Machine-learning estimates, not calculations

LaH2(110) (Fm-3m) on a Pd7Se2(001) (P2_1/c) substrate
functional: ML-r2SCAN+rVV10
work of separation: 3 J/m²

Sr3Ti2O7(001) (I4/mmm) on an AgCuS(010) (Cmcm) substrate
functional: ML-r2SCAN+rVV10
work of separation: 0.4 J/m²